Machine-learning estimates, not calculations

[ML-predicted r2SCAN+rVV10] Mo2N (001)/InS (100) (remark: this method failed a lab check: work of separation): W_sep = 1.4 J m-2
[ML-predicted r2SCAN+rVV10] SiC (111)A (F-43m)/B6P (0001): W_sep = 4.5 J m-2